amorphous Ge0.9Sn0.1O2 on GaN / ML-r2SCAN with hybrid band edges (remark: a learned potential made the glass; this method failed a lab check) / electron barrier: 0.43 eV
amorphous Sr0.8Si0.2O1.2 on monolayer MoS2 / ML-r2SCAN with hybrid band edges (remark: a learned potential made the glass; this method failed a lab check) / electron barrier: 3.41 eV
amorphous Hf0.8Ge0.2O2 on GaN / ML-r2SCAN with hybrid band edges (remark: a learned potential made the glass; this method failed a lab check) / electron barrier: 1.86 eV
Tb₀.₆La₀.₄O₁.₅/GaN insulator-semiconductor interface / ML-r2SCAN with hybrid band edges (remark: a learned potential made the glass; this method failed a lab check; 4f levels left out) / electron barrier: 1.49 eV
Al₀.₅Ta₀.₅O₁.₇₁N₀.₁₉/GaAs insulator-semiconductor interface / ML-r2SCAN with hybrid band edges (remark: a learned potential made the glass; this method failed a lab check) / electron barrier: 1.41 eV
Al₀.₆Si₀.₄O₁.₂₄N₀.₃₁/4H-SiC insulator-semiconductor interface / ML-r2SCAN with hybrid band edges (remark: a learned potential made the glass; this method failed a lab check) / electron barrier: 1.45 eV
Ta₀.₈Hf₀.₂O₂.₄/1L MoTe₂ insulator-semiconductor interface / ML-r2SCAN with hybrid band edges (remark: a learned potential made the glass; this method failed a lab check) / electron barrier: 0.64 eV
Mg₀.₇Hf₀.₃O₁.₃/Si insulator-semiconductor interface / ML-r2SCAN with hybrid band edges (remark: a learned potential made the glass; this method failed a lab check) / electron barrier: 1.55 eV